| Compound | Space group | System | Theory | Surface energy [J/m2] |
|---|---|---|---|---|
| Ce3K6Nd3Np2S16(110) | P-1 | - | ML-DFT-r2SCAN | 0.46 |
| Be3I16Li8Zn(101) | C2/m | - | ML-r2SCAN+rVV10 | 0.20 |
| KLaTe4 | P4/nbm | (101) surface | ML-DFT-r2SCAN | 0.36 |
| Al3Hf2In(118) | I41/amd | - | ML-DFT-r2SCAN | 1.54 |
| HfNb4Y(10-10) | P63mc | - | ML-DFT-r2SCAN | 1.81 |
| Al2NSiZr5(13-1) | P2/m | - | ML-DFT-r2SCAN | 1.86 |
| BeTi2O5 | Cmcm | (023) surface | ML-r2SCAN+U | 0.87 |
| Br4Li2Mn(001) | P4122 | - | ML-r2SCAN+U | 0.20 |